Estimates, from a fitted model

Columns: ML-estimated band gap [electron volts]; ML-estimated enthalpy of formation ΔH_f [eV/at.]
Ga₂GeK₂S₆, 3.21 -1.07
KTlSe₂ (potassium thallium selenide), 1.70 -0.75
SiO₀.₈S₁.₂, 5.22 -1.74
Rb₃Zr₃Ag₃GeS₁₁, 2.00 -1.26
Ba2SbPSe5, 1.71 -1.18
ZnNi2Se3 (P-3m1), 0.64 -0.47
CdS₀.₈₄Se₀.₁₆, 2.22 -0.77
Na₂In₃AgSe₆ (sodium indium silver selenide), 1.81 -0.77
Sr₂Ni₀.₃Zn₀.₇TeO₆, 3.97 -2.30
GeClN, 4.19 -0.55
Na₀.₄₅Li₀.₀₅GePb₁.₇₅S₄, 2.07 -0.59
Mg0.04Zn0.96Sm2S4, 2.69 -1.95
Ga₂O₂Se, 2.67 -1.75
Sr₆Ti₅Te₂Se₈S₆, 0.38 -1.73
Y₄Ti₃S₁₂ (yttrium titanium sulfide), 0.95 -1.91
Cs₂HgS₂ (cesium mercury sulfide), 3.31 -1.01